These calculated values have been blurred a little, so none is exact

[approximate HSE06] monoclinic HfO2, nearest-neighbour configuration of an empty O lattice site and Al at a site normally held by Hf: neutral-state association energy = 3.73 eV
[approximate HSE06] monoclinic Ga2O3, Mg at a site normally held by Ga in the first coordination shell of the Mg_Ga substitutional defect: binding energy (positive if they attract) (Mg_Ga(-1) + Mg_Ga(-1) → Mg_Ga–Mg_Ga(-2)) = -0.54 eV